Estimated by a model fitted to DFT

4H-SiC, Na substituting for C as a nearest neighbour of the Sb_Si substitutional defect
functional: ML-estimated HSE06
defect-pair binding energy for Na_C(0) + Sb_Si(+1) → Na_C–Sb_Si(+1): 0.9 eV

monoclinic HfO2, nearest-neighbour pair of P at a site normally held by Hf and one F atom in place of a host O atom
functional: ML-predicted HSE06
pair binding energy at total charge -2: 1.19 eV